Machine-learning estimates, not calculations

Crystal  Theory  W_sep [J m-2]
ZrAl3(001)/VH2(110) interface  ML-r2SCAN+rVV10  2.67